# Predictions of a model fitted to DFT for materials that may not exist (not first-principles results)

monoclinic ZrSe3(001)/rhombohedral CaPdF6(01-12) was studied in ML-r2SCAN+rVV10 with HSE06 band edges, where its VBO (ZrSe3 − CaPdF6) equals 3.7 eV. Within ML-r2SCAN+rVV10 with HSE06 band edges, cubic ScF3(110)/La2S3(01-11) [P-3m1], fit 3 is found to have a VBO (ScF3 − La2S3) of -5.0 eV. F-43m BP(110) on P63/mmc BaAgP(10-10) was studied in ML-r2SCAN+rVV10 with HSE06 band edges, where its VBO (BP − BaAgP) equals -1.0 eV. Within ML-r2SCAN+rVV10 with HSE06 band edges, P63mc BeO(10-10) on Pn-3m Cu2O(110), fit 3 is found to have a VBO (BeO − Cu2O) of -3.4 eV.